ML estimates for known or invented materials (not calculations).

ML-DFT (r2SCAN) run on A15 tungsten, dilute-limit Si incorporation finished: heat of solution with respect to the pure elemental solute = 0.2 eV
ML-DFT (r2SCAN) run on body-centered cubic gallium (#229), dilute-limit P incorporation finished: heat of solution with respect to the pure elemental solute = 0.7 eV